Estimated by a model fitted to DFT

Crystal; Space group; Case; Method; Remark; Result
monoclinic HfO2; P21/c; Mn on Hf's site next to interstitial N; ML-estimated HSE06; shallow levels aren't counted; charge-state transition level (0/-1) referenced to the VBM 2.87 eV
zinc-blende BN; -; interstitial beryllium atom neighboring nitrogen-site fluorine; ML-HSE06; shallow levels aren't counted; charge-state transition level (+4/+2) referenced to the VBM 1.53 eV
alpha-Al₂O₃; -; aluminum-site germanium neighboring aluminum-site iron; ML-predicted HSE06; shallow levels aren't counted; charge-state transition level (-2/-3) referenced to the VBM 7.68 eV
β-Si₃N₄; -; silicon-site yttrium neighboring silicon-site phosphorus; ML-estimated HSE06; shallow levels aren't counted; charge-state transition level (-2/-4) referenced to the VBM 5.48 eV
monoclinic Ga₂O₃; -; interstitial manganese atom neighboring gallium-site titanium; ML-estimated HSE06; shallow levels aren't counted; charge-state transition level (+1/0) referenced to the VBM 3.52 eV
zinc-blende SiC; -; silicon-site bismuth neighboring carbon-site beryllium; ML-predicted HSE06; shallow levels aren't counted; charge-state transition level (+1/0) referenced to the VBM 0.58 eV
diamond (C); -; interstitial potassium atom neighboring phosphorus on a lattice site; ML-HSE06; shallow levels aren't counted; charge-state transition level (+1/0) referenced to the VBM 4.3 eV